hexagonal PaOs3B (protactinium osmium boride) [P6_3/mmc], (10-13) face by ML-r2SCAN => r²SCAN ΔE_ads(H) -1.03 eV
rhombohedral intermetallic Mg3Sn8 (10-10) surface [R-3] by ML-RPBE => O adsorption energy (RPBE) -0.35 eV
Mg14BeZr [P4/mmm], (101) surface by an ML model of the study of adsorption in HSE06 (starting from r2SCAN's structures) => HSE06 adsorption energy of H -0.50 eV
orthorhombic intermetallic FeAl6Ga5 (010) surface [Cmmm] by ML-RPBE => H adsorption energy (RPBE) 0.14 eV
hexagonal intermetallic ScNiPtGa (10-10) surface [P-6m2] by an ML model of the study of adsorption in HSE06+D4 (starting from r2SCAN's structures) => HSE06-D4 adsorption energy of OH -1.73 eV
Al2NiAu6 [I4/mmm], (103) surface by an ML model of the study of adsorption in HSE06+D4 (starting from r2SCAN's structures) => H adsorption energy (HSE06+D4) -0.31 eV
TbNi2B2 [I4/mmm], (103) surface by ML-RPBE => N adsorption energy (RPBE) -1.24 eV
trigonal intermetallic Ca3Mg7Sn4 (01-11) surface [P3m1] by an ML model of the study of adsorption in HSE06 (starting from r2SCAN's structures) => HSE06 adsorption energy of HCOO -3.35 eV
orthorhombic intermetallic ZrPdPt2 (111) surface [Cmcm] by ML-RPBE => H adsorption energy (RPBE) -0.45 eV
orthorhombic intermetallic Cu3Ag2Au3 (011) surface [Immm] by ML-RPBE => H adsorption energy (RPBE) 0.15 eV
rhombohedral Ti3Ir3PtAlGe4 (0001) surface [R3m] by ML-r2SCAN => r²SCAN ΔE_ads(H) -0.47 eV
LaZr3N4 [Pm-3m], (221) surface by an ML model of the study of adsorption in HSE06 (starting from r2SCAN's structures) => HSE06 adsorption energy of H -0.85 eV